Estimated by a model fitted to DFT

At the ML-predicted r2SCAN+rVV10 level, Im-3m Cr(111) on Pm-3n V3Sb(111) shows a work of separation of 4.81 J/m2. At the ML-predicted r2SCAN+rVV10 level, tetragonal NiF2 (100) with a cubic LaBi (100) overlayer (remark: this method failed a lab check: work of separation) shows a work of separation of 0.92 J/m2.